Estimates for ideal, clean interfaces

Crystal  Theory  Remark  W_sep [J/m²]
I4/mmm Pt2Si(112) on Pnma Sr2Sn(100)  surrogate r2SCAN+rVV10  this method failed a lab check: work of separation  2.2
N-terminated Ta2N(0001) with a Ni(001) overlayer  surrogate r2SCAN+rVV10  this method has passed no lab check, and failed one on pairs that react  3.2
R-3c AlF3(0001)/Pn-3m SiC2N4(111) stack  surrogate r2SCAN+rVV10  -  1
Cmc21 WP2(010) on R-3 TiNb3O6(10-11)  surrogate r2SCAN+rVV10  this method failed a lab check: work of separation  0.8
P-3m1 CaI2(0001)/Fm-3m Rb2PtCl6(111) stack  surrogate r2SCAN+rVV10  -  0.2
Pnma Cr3C2(001)/Fm-3m CdF2(110) stack  surrogate r2SCAN+rVV10  this method failed a lab check: work of separation  1.9
Cmcm HfSi2(010)/P6/mmm YCu5(0001) stack  surrogate r2SCAN+rVV10  -  3.5
Fm-3m K2Te(111) on P3m1 CuScS2(11-20)  surrogate r2SCAN+rVV10  -  0.4